ML estimates for known or invented materials:

- Pb2HfO4 in P4_2/mbc: ML-DFT-r2SCAN estimated Eg^dir 2.65 eV
- Li3TmNb20O32 in P1: ML-DFT-HSE06 (remark: 4f levels left out) estimated Eg^dir 1.03 eV
- Ba2PuO2(VO4)2 in C2/m: ML-r2SCAN+U estimated Eg^dir 1.79 eV
- Zn4ScSb3O13 in R3m: ML-DFT-r2SCAN estimated Eg^dir 2.05 eV
- Na(H3PO4)(HSO4) in P21: ML-r2SCAN+rVV10 estimated Eg^dir 6.57 eV
- GeB31CN31 in R3m: ML-DFT-r2SCAN estimated Eg^dir 4.80 eV
- BaBiP8Se3S18 in P2/c: ML-r2SCAN+rVV10 estimated Eg^dir 1.05 eV
- C14H26ZnN2O14S2 in P-1: ML-r2SCAN+rVV10 estimated Eg^dir 3.26 eV
- YGa2N3 in R3m: ML-DFT-r2SCAN estimated Eg^dir 1.73 eV
- InCrTeO6 in P-31c: ML-r2SCAN+U+rVV10 estimated Eg^dir 1.93 eV
- NpBr4 in C2/m: ML-DFT-HSE06 estimated Eg^dir 2.47 eV
- MoSi35C36 in P3m1: ML-DFT-r2SCAN estimated Eg^dir 1.65 eV
- Ti3Ru2O11 in P-1: ML-DFT-r2SCAN estimated Eg^dir 0.58 eV
- Ca3Zr3MnWO12 in C2/m: ML-DFT-HSE06 estimated Eg^dir 1.75 eV
- NaH2PO4 in P2/c: ML-DFT-HSE06 estimated Eg^dir 7.42 eV
- CsSb3O6(SeO3)2 in P6_3: ML-DFT-r2SCAN estimated Eg^dir 3.10 eV
- SrMn3(P2O7)2 in P2_1/c: ML-DFT-HSE06 estimated Eg^dir 5.32 eV
- Mg3C6N2O4 in R-3m: ML-DFT-PBEsol estimated Eg^dir 2.63 eV
- BaHgZnF6 in P312: ML-DFT-r2SCAN estimated Eg^dir 3.61 eV
- Tl2Ga4Te9 in P4/m: ML-DFT-HSE06 estimated Eg^dir 1.30 eV
- Cs2LiBr3 in Pnma: ML-DFT-HSE06 estimated Eg^dir 5.64 eV
- K4Te2BiSb in Amm2: ML-r2SCAN+rVV10 estimated Eg^dir 1.14 eV
- Cr3Bi2O12 in Pbcn: ML-r2SCAN+U estimated Eg^dir 2.30 eV
- B2CuPdO6 in P21/c: ML-DFT-HSE06 estimated Eg^dir 2.36 eV
- CsTl2VS4 in I-42m: ML-DFT-HSE06 estimated Eg^dir 2.62 eV
- NaMgSbTe3 in P2_1/m: ML-DFT-HSE06 estimated Eg^dir 1.61 eV
- CdNiPt3O8 in R-3m: ML-r2SCAN+U estimated Eg^dir 2.12 eV
- Mg2OSe in I-42d: ML-DFT-r2SCAN estimated Eg^dir 2.90 eV
- Ca3Se2I2 in C2/m: ML-DFT-HSE06 estimated Eg^dir 3.83 eV
- C14H14Br2NbO4 in P-1: ML-r2SCAN+rVV10 estimated Eg^dir 1.55 eV
- Li2SrNbF8 in I-4: ML-DFT-HSE06 estimated Eg^dir 2.99 eV
- RhPS4 in P2/m: ML-DFT-HSE06 estimated Eg^dir 1.80 eV